{"compound": "PbTi3O7(100)/Mg2Si(110), lattice match 2", "method": "ML-r2SCAN+rVV10 with HSE06 band edges", "band offset VBM(PbTi3O7) − VBM(Mg2Si) [eV]": -2.49}
{"compound": "RuOsSi2", "space_group": "Fm-3m", "system": "(111) surface", "method": "ML-DFT (r2SCAN)", "E_surf [J m⁻²]": 1.91}
{"compound": "P63/mmc InGaO3(10-12) on P42/mnm SnO2(110), fit 3", "method": "ML-r2SCAN+rVV10 with HSE06 band edges", "band offset VBM(InGaO3) − VBM(SnO2) [eV]": 0.01}
{"compound": "Mo2GaC(0001)/CuGaO2(01-12) Schottky contact", "method": "ML-r2SCAN+rVV10 with HSE06 band edges", "remark": "this method failed a lab check", "φBn [eV]": 0.86}
{"compound": "NaVO3 (sodium metavanadate)", "space_group": "R3c", "system": "(11-20)-oriented surface", "method": "an ML model of the study of adsorption in HSE06+D4 (starting from r2SCAN's structures)", "energy of adsorption of chlorine from D4-corrected HSE06 [eV]": 0.38}
{"compound": "La3O4I", "space_group": "P2/c", "method": "ML-r2SCAN+rVV10", "bulk modulus [GPa]": 60}
{"compound": "Nd3TeO6F3", "space_group": "P63/m", "method": "ML-r2SCAN+rVV10", "bulk modulus [GPa]": 133}
{"compound": "Eu2FeGeN", "space_group": "P21/m", "system": "(001) surface", "method": "ML-RPBE", "RPBE Ead(CO) [eV]": -0.95}
{"compound": "Pr5NdO8 (praseodymium neodymium oxide)", "space_group": "P3m1", "system": "(01-13)-oriented surface", "method": "ML-DFT (r2SCAN)", "E_surf [J m⁻²]": 0.93}
{"compound": "K2PdCOBr5", "space_group": "Pnma", "system": "(1 1 0)-oriented surface, from the bulk band edges", "method": "ML-r2SCAN+rVV10", "ionization energy [eV]": 6.17}
{"compound": "Li-Sr-Bi compound Li2SrBi2", "space_group": "P4/nmm", "method": "ML-r2SCAN+rVV10, from the Fermi surface", "⟨ωp⟩ [eV]": 4.80}
{"compound": "MgCrO4 (magnesium chromate)", "space_group": "Cmcm", "system": "(1 1 0)-oriented surface", "method": "an ML model of the study of adsorption in HSE06 (starting from r2SCAN's structures)", "adsorption energy E_ads of H2O calculated with the HSE06 hybrid functional [eV]": -0.96}
{"compound": "RbAgBe2F6 (rubidium silver beryllium fluoride)", "space_group": "P-3m1", "method": "ML-r2SCAN+D4", "predicted energy band gap [eV]": 3.82}
{"compound": "AgPdSe2", "space_group": "R3m", "method": "ML-DFT (r2SCAN)", "shear elastic modulus [GPa]": 14.9}
{"compound": "BaSr3In4As2O13", "space_group": "R32", "method": "ML-hybrid DFT (HSE06)", "predicted energy band gap [eV]": 3.12}
{"compound": "MnAlO(AsO4)", "space_group": "P21/c", "method": "ML-r2SCAN+U", "remark": "without LO-TO splitting", "ω_max(Γ) [1/cm]": 981}
{"compound": "Mg78Ge4Si14P4 amorphous alloy", "method": "ML-DFT (r2SCAN)", "remark": "a learned potential made the glass; the modulus is about 15% above a fully relaxed glass's", "modulus of elasticity [GPa]": 50.6}
{"compound": "Cu (copper)", "space_group": "Fm-3m", "system": "dilute solid solution of tellurium", "method": "ML-DFT (r2SCAN)", "ΔH_sol (elemental solute reference) [eV]": 1.29}
{"compound": "amorphous 49.6In2O3·42.5WO3·7.9Al2O3", "method": "ML-DFT (r2SCAN)", "remark": "a learned potential made the glass", "DC dielectric constant": 14.9}
{"compound": "Mg-Pt-Al compound Mg17PtAl11", "space_group": "Cm", "method": "ML-DFT (r2SCAN)", "shear elastic modulus [GPa]": 28.2}
{"compound": "La2CuGe (lanthanum copper germanide)", "space_group": "P21/m", "method": "ML-DFT (r2SCAN)", "shear elastic modulus [GPa]": 23.2}
{"compound": "LiFeP2O7 (lithium iron(III) pyrophosphate)", "space_group": "C2", "system": "T/K = 300", "method": "ML-DFT (r2SCAN)", "κ_lat without phonon-isotope scattering [W/(m K)]": 2.45}
{"compound": "Rb3BeCl5 (rubidium beryllium chloride)", "space_group": "I4/mcm", "method": "ML-r2SCAN and r2SCAN+rVV10", "static εr": 5.80}
{"compound": "Sr2ZnWO6 (strontium zinc tungstate)", "space_group": "P21/c", "method": "ML-DFT (r2SCAN)", "effective mass of holes [mₑ]": 1.81}
{"compound": "RbFe(SO4)2", "space_group": "P-3", "method": "ML-r2SCAN+U and HSE06", "static εr": 7.5}
{"compound": "monolayer MoTe2 on ZrSiS", "method": "ML-r2SCAN+rVV10", "rigid work of separation [J m⁻²]": 0.32}
{"compound": "WRh3/H-terminated diamond(111) interface", "method": "ML-DFT (r2SCAN)", "interface energy [J m⁻²]": 1.40}
{"compound": "CaB2O4", "space_group": "Fd-3m", "system": "Ca and B on each other's sites, charge: 0", "method": "ML-r2SCAN+U", "site-exchange energy for two neighboring atoms [eV]": 4.22}
{"compound": "GaAs/CdxMg1−xS (x = 0.25) heterostructure, strained to AlAs0.6875Sb0.3125 (110)", "method": "ML-HSE06 + spin-orbit coupling", "remark": "this method failed a lab check", "band offset CBM(Cd0.25Mg0.75S) − CBM(GaAs) [eV]": 0.49}
{"compound": "Be2InPN4", "space_group": "Pmn21", "method": "ML-DD-r2SCANH with spin-orbit coupling", "predicted energy band gap [eV]": 4.94}
{"compound": "NaAg7Cd16Al8S32", "space_group": "P-1", "system": "aluminum self-interstitial (Al_i)", "method": "ML-hybrid DFT (HSE06)", "remark": "further charges may be stable", "trap level Et − Ev (+1/0) [eV]": 2.40}
{"compound": "TaVO5(010) deposited on hexagonal CdS(0001)A", "method": "ML-r2SCAN+rVV10", "remark": "this method failed a lab check", "work of separation [J m⁻²]": 0.73}